Calculated results with some random noise added

Calculations on C substituting for As paired with a V_As vacancy in zinc-blende AlAs with approximate HSE06 yield a binding energy (positive if they attract) (Fermi level at the valence band's top) of 1.48 eV.

With approximate HSE06, we obtain for a complex of N at an O site and P in place of one Si atom in ZrSiO4 (space group I41/amd) a binding energy (positive if they attract) (N_O(0) + P_Si(+1) → N_O–P_Si(+1)) of 0.22 eV.

Calculations on the Ga_Al-Ga_Al complex in alpha-Al2O3 with approximate HSE06 yield a binding energy, neutral complex from neutral partners of -0.14 eV.

Calculations on Fe on the Ga sublattice with Li at a site normally held by Ga as its nearest neighbour in β-Ga2O3 with approximate HSE06 yield a binding energy of the 0 complex of -0.01 eV.

With approximate HSE06, we obtain for Si occupying one Hf site paired with C on the O sublattice at nearest-neighbour distance in Hf0.5Zr0.5O2 in hafnia's polar orthorhombic form, with Hf and Zr in alternate (001) planes a binding energy, neutral complex from neutral partners of 1.94 eV.

With approximate HSE06, we obtain for substitutional silicon on the zirconium sublattice beside substitutional gallium on the zirconium sublattice in monoclinic ZrO2 (remark: some electrons of Ga_Zr–Si_Zr(-3) may be the host's own; the host may rearrange around Ga_Zr–Si_Zr(-3); some electrons of Si_Zr(-2) may be the host's own) a defect-pair binding energy for Ga_Zr(-1) + Si_Zr(-2) → Ga_Zr–Si_Zr(-3) of 0.29 eV.

With approximate HSE06, we obtain for As on Si's site next to P on Si's site in 4H-SiC an energy gain upon As_Si(+1) + P_Si(+1) + 2 e⁻ → As_Si–P_Si(0) of 0.2 eV.

Calculations on Ge on Si's site next to a vacancy of Si in α-quartz SiO2 with approximate HSE06 (remark: Ge_Si–v_Si(-2) can rearrange into a lower defect; Ge_Si–v_Si(-2) may not be converged; Ge_Si–v_Si can rearrange into a lower defect; the host may rearrange around v_Si(-2)) yield an energy gain upon Ge_Si(0) + v_Si(-2) → Ge_Si–v_Si(-2) of 1.06 eV.

With approximate HSE06, we obtain for a Si_Al substitution next to a Ti_Al substitution in wurtzite AlN (space group P63mc) a binding energy of the pair in charge state -1 of 0.84 eV.

Calculations on the nearest-neighbour pair of a vacant Mg site and a single H interstitial in rock-salt MgO with approximate HSE06 yield a binding energy (positive if they attract) (Fermi level at the conduction band's bottom) of -1.03 eV.

Calculations on C occupying one O site immediately neighbouring one Ga atom in place of a host In atom in bixbyite In2O3 with approximate HSE06 yield an association energy for C_O(+2) + Ga_In(0) → C_O–Ga_In(+2) of 0.6 eV.

With approximate HSE06, we obtain for the C_O-Mg_Hf pair in monoclinic HfO2 an energy lowering upon pairing, C_O(+4) + Mg_Hf(-2) → C_O–Mg_Hf(+2) of 3.39 eV.

With approximate HSE06, we obtain for a Na atom at an interstitial site beside a Pt atom occupying a Si site in diamond cubic Si (space group Fd-3m) a binding energy of the neutral pair of 0.55 eV.